Estimated by a model fitted to DFT

## Ti2AlN(0001) deposited on Cs2TeBr6(111)
estimated r2SCAN+rVV10 results
remark: this method failed a lab check: work of separation
work of separation W_sep: 1.76 J/m^2

## SnO2(100) deposited on RuTe2(110)
estimated r2SCAN+rVV10 results
work of separation W_sep: 0.82 J/m^2

## HfRu(110) deposited on Mo2GaC(10-10)
estimated r2SCAN+rVV10 results
work of separation W_sep: 2.75 J/m^2

## PaAs2(001) deposited on BaMoO4(001)
estimated r2SCAN+rVV10 results
remark: this method failed a lab check: work of separation
work of separation W_sep: 1.34 J/m^2

## Mg(10-11) deposited on Ga(111)
estimated r2SCAN+rVV10 results
work of separation W_sep: 1.62 J/m^2

## SiO2(100) [I-42d] deposited on K2SnCl6(110)
estimated r2SCAN+rVV10 results
work of separation W_sep: 1.23 J/m^2

## hexagonal C(0001) deposited on TaGe2(0001)
estimated r2SCAN+rVV10 results
work of separation W_sep: 0.71 J/m^2

## CoAl(110) on OsO2(110) (rutile structure)
estimated r2SCAN+rVV10 results
remark: this method has passed no lab check, and failed one on pairs that react
work of separation W_sep: 2.89 J/m^2